Estimates, from a fitted model

For each compound: ML-estimated highest zone-centre phonon frequency [wavenumbers]; ML-estimated formation enthalpy per atom [eV atom⁻¹]; ML-estimated Young's modulus [GPa]; ML-estimated Debye temperature θ_D [K]
Rb2CuSe2: 241, -0.94, 25.7, 170
monoclinic KYO2 (P2_1/c): 473, -3.08, 137, 460
Cs0.1Na0.9S: 449, -1.06, 31.9, 270
LiAuSe5: 312, -0.27, 33.0, 180
KRuSe2O8: 933, -1.12, 47.1, 280
SeO: 676, -0.55, 27.5, 190
KNaF3: 408, -2.50, 28.9, 290
FeNbS4: 434, -0.87, 78, 310
BaTiGeSe4: 318, -1.26, 45.4, 200
Tm2Fe2C3: 854, -0.45, 181, 380
In5Pd3: 181, -0.56, 111, 240
In2Sn2O7: 771, -1.91, 225, 470
Ga3SbAs2: 260, -0.34, 100, 310
Gd2I3: 173, -1.42, 31.7, 140
BaGeF4: 508, -3.21, 46.0, 250
CaTiGe3O9: 926, -2.45, 130, 490